Machine-learning estimates for known or invented materials (not simulated directly)

According to ML-r²SCAN, the a-SiO2/largely disordered LuNb interface (remark: a learned potential made the glass) has a W_sep (unrelaxed) of 3.71 J/m^2. At the ML-r²SCAN level, the a-Al2O3/crystalline TaWTc2 interface, interfacial oxygen 4.5 nm⁻² (remark: a learned potential made the glass) shows a W_sep (unrelaxed) of 2.22 J/m^2.